Machine-learning estimates for materials that may not exist (not first-principles results)

| Compound | Method | Remark | Hole barrier from the first layer into the second [eV] |
|---|---|---|---|
| AlSb0.375As0.625/Ga0.125Al0.875Sb heterojunction, (001) orientation, at the in-plane lattice constant of InAs | ML-HSE06+SOC | this method failed a lab check | -0.28 |
| Al0.125Ga0.875As/In0.5625Al0.4375As0.375P0.625 on Ge(001) | ML-HSE06+SOC | this method failed a lab check | 0.35 |
| Hg0.0625Mg0.9375S0.6875Se0.3125/Ga0.875Al0.125As heterojunction, (110) orientation, at the in-plane lattice constant of InP | ML-HSE06+SOC | this method failed a lab check | -1.91 |
| In0.4375Ga0.5625As0.9375Sb0.0625/GaAs on Al0.4375Ga0.5625P(001) | ML-HSE06+SOC | this method failed a lab check | 0.31 |
| Al0.3125Ga0.6875As0.5625P0.4375/Al0.75In0.25P heterojunction, (110) orientation, at the in-plane lattice constant of Ge | ML-HSE06+SOC | this method failed a lab check | 0.53 |
| Ge0.0625Si0.9375/Si0.71875Ge0.25Sn0.03125 heterojunction, (001) orientation, at the in-plane lattice constant of Si0.9375Ge0.0625 | ML-HSE06+SOC | this method failed a lab check | -0.31 |
| Cd0.6875Hg0.3125S/Al0.375In0.625P heterojunction, (001) orientation, at the in-plane lattice constant of GaSb | ML-HSE06+SOC | this method failed a lab check | -0.53 |
| Al0.0625Ga0.9375As0.1875Sb0.8125/MgTe0.3125Se0.6875 heterojunction, (001) orientation, at the in-plane lattice constant of In0.125Ga0.875Sb | ML-HSE06+SOC | this method failed a lab check | 1.76 |
| AlSb/InAs0.8125P0.1875 on InAs0.125P0.875(001) | ML-HSE06+SOC | this method failed a lab check | 0.41 |
| In0.6875Ga0.3125As/CdS on GaSb(110) | ML-HSE06+SOC | this method failed a lab check | 1.28 |
| Ge/Sn0.03125Si0.96875 heterojunction, (001) orientation, at the in-plane lattice constant of Si | ML-HSE06+SOC | this method failed a lab check | 0.93 |
| In0.4375Ga0.5625As0.5625P0.4375/Zn0.25Cd0.375Mg0.375S heterojunction, (110) orientation, at the in-plane lattice constant of Ge | ML-HSE06+SOC | this method failed a lab check | 1.79 |